# Machine-learning estimates for real and hypothetical materials

ZnVO3 (space group Pnma), at 300 K | ML-r²SCAN+U | frequency at which the normalised accumulated lattice thermal conductivity reaches 50%: 73.4 cm-1
ZnHfN2 (space group P63/mmc), at 300 K | ML-r²SCAN | frequency at which the normalised accumulated lattice thermal conductivity reaches 50%: 74.4 cm-1